ML estimates for known or invented materials (not first-principles results):

[ML-r²SCAN+rVV10 and r²SCAN] Si3Sb4 (I-43d): maximum longitudinal piezoelectric stress coefficient = 0.22 C/m²